YNp2Pa6Cd3O24 (space group I-4m2) by ML-DFT (r2SCAN) -> formation energy -3.42 eV per atom
bilayer NiGa2S4 by ML-r2SCAN+rVV10 (remark: this method failed a lab check) -> work of separation 0.271 J/m²
calcium scandium telluride (CaSc₂Te₄) (space group #10) by ML-r2SCAN+rVV10 -> mean lattice thermal conductivity with one isotope of each element at 300 K by the Boltzmann equation in r2SCAN 4.3 W/(m K)
NiGa on SiGe(110) by ML-r2SCAN with HSE06 band edges (remark: this method failed a lab check) -> electron barrier 0.68 eV
nickel antimonide (Ni₁₃Sb₂) (space group #2), (014) slab by ML-DFT (r2SCAN) -> work function 4.72 eV
intermetallic Ti₂Pd₃Ag(103) surface (space group #99) by ML-DFT (r2SCAN) -> adsorption energy of OOH by r2SCAN 1.81 eV
SrTiAs₂O₈ (space group #14) by ML-r2SCAN+rVV10 -> bulk modulus 64 GPa
GdBi3O6 (space group R3) by ML-DFT (r2SCAN) -> predicted band gap 2.78 eV
AlSi₉Hg₃Mo₄P₃N₅ (space group #139) by ML-DFT (r2SCAN) -> predicted band gap 0.00 eV
Ti5Sn3 on BeTe(001) by ML-DFT (r2SCAN) -> interface energy 0.50 J/m²
Te₁₅H₁₇P₃OSe (space group #2) by ML-r2SCAN+rVV10 -> mean electron effective mass 0.64 electron masses
2L-Li₂WS₄ by ML-r2SCAN+rVV10 (remark: this method failed a lab check) -> work of separation 0.179 J/m²
cubic TaN(100)/Bi₂Sn₂O₇(110) interface by ML-r2SCAN+rVV10 with HSE06 band edges (remark: this method failed a lab check) -> electron barrier 0.59 eV
MgCa₄Si₂N₆ (space group #70), Sn(Si), in the growth environment that most promotes this defect by ML-r2SCAN with HSE06 band edges (remark: further charges may be stable) -> formation energy with Fermi level in mid gap 1.65 eV
V3Tc on amorphous SiO2 by ML-DFT (r2SCAN) (remark: a learned potential made the glass; this method failed a lab check) -> effective work function 3.99 eV
crystalline BeCr on amorphous Al2O3 by ML-DFT (r2SCAN) (remark: a learned potential made the glass) -> unrelaxed work of separation 2.57 J/m²
Ho2Zn(SeO4)2(TeO3)2 (space group P-1), (010) surface, from the bulk band edges by ML-hybrid DFT (HSE06) (remark: 4f levels left out) -> ionization potential 8.24 eV
C₁₀Tl₁₈Cu₂N₄O₁₀ (space group #2) by ML-r2SCAN+rVV10 -> hole mass 1.59 m_e
Nb₁₂Si₃Sb(311) surface (space group #202) by ML-DFT (r2SCAN) -> surface energy 2.14 J/m²
TiRb₂Sb₂S₆ (space group #147), at T = 300 K by ML-r2SCAN+rVV10 -> isotopically pure lattice thermal conductivity 0.98 W/(m K)
ZrTiZn2 (space group P4/mmm) by ML-DFT (r2SCAN) -> resistivity at 300 K 30.2 μΩ cm
Ti₃Zr₃HfSiTe₁₆ (space group #12) by ML-hybrid DFT (HSE06) -> predicted band gap 0.00 eV
AuBr(001)/La₂O₂S(0001) junction by ML-r2SCAN+rVV10 with HSE06 band edges -> valence offset (film less substrate) -0.17 eV
lithium indium oxide (Li₅InO₄) (space group #10), neutral V(O), under oxygen-rich conditions by ML-DFT (r2SCAN) -> formation energy 5.08 eV
Ta2Si on F-terminated diamond(110) by ML-r2SCAN with HSE06 band edges (remark: this method failed a lab check) -> electron barrier 0.91 eV
Na2Te2O5 (space group C2/c), (110) surface, from the bulk band edges by ML-DFT (r2SCAN) -> ionization potential 5.58 eV
potassium lutetium gallium iodide (KLuGa₂I₄) (space group #10) by ML-r2SCAN+rVV10 -> hole mass 0.46 m_e
Ho2NiB10 (space group Pm) by ML-DFT (r2SCAN) -> formation energy -0.53 eV per atom
yttrium gallium tungsten oxide (Y₃GaW₂O₁₂) (space group #30) by ML-DFT (r2SCAN) -> mean lattice thermal conductivity with one isotope of each element at 300 K by the Boltzmann equation in r2SCAN 3.06 W/(m K)
β-Ga₂O₃(100) contacted by V by ML-DFT (r2SCAN) -> interface energy -2.17 J/m²
In₄Te₃(010)/cubic CdSe(110) junction by ML-r2SCAN+rVV10 (remark: this method failed a lab check) -> work of separation 0.37 J/m²
InGaP₂(001) contacted by V₃Sb by ML-DFT (r2SCAN) -> interface energy 0.21 J/m²